# Surrogate-model predictions (not calculations)

formula	space group	method	surface energy [J/m²]
AgLi2O2Pt (010)	Fmmm, #69	ML-r²SCAN	0.58